{"compound": "Ba2LaUO6", "space_group": "#87", "system": "(100) slab, from the bulk band edges", "method": "ML-hybrid DFT (HSE06)", "ionization potential (IP) [eV]": 4.81}
{"compound": "Be3Ge3H14C6N10", "space_group": "I-42d", "system": "Ge on N's site", "method": "ML-DD-RSH-CAM", "remark": "further charges may be stable", "donor level (+1/0) above Ev [eV]": 2.75}
{"compound": "a-Si0.39Al0.35Sr0.21Mg0.05O1.565", "method": "an ML model of a learned potential", "mass per unit volume [g/cm3]": 2.99}
{"compound": "interface of SrSnO3 with KSb0.75Ta0.25O3 on SrTiO3(001)", "method": "an ML model of a dielectric-dependent hybrid + spin-orbit coupling", "remark": "this method failed a lab check", "hole barrier from SrSnO3 into KTa0.25Sb0.75O3 [eV]": 0.01}
{"compound": "CaSn0.75Ge0.25O3/NaTa0.5Sb0.5O3 on KTaO3(001)", "method": "an ML model of a dielectric-dependent hybrid + spin-orbit coupling", "remark": "this method failed a lab check", "hole barrier from CaSn0.75Ge0.25O3 into NaTa0.5Sb0.5O3 [eV]": -0.08}
{"compound": "bromine in rhodium at 900 K", "method": "ML-DFT (r2SCAN)", "grain boundary segregation free energy [eV]": -1.35}
{"compound": "Zr16Ta3N19", "space_group": "R-3", "method": "ML-DFT (r2SCAN)", "modulus of elasticity in shear [GPa]": 156}
{"compound": "Ge2Se", "space_group": "#164", "system": "(01-13) slab", "method": "ML-r2SCAN+D4", "work function [eV]": 4.65}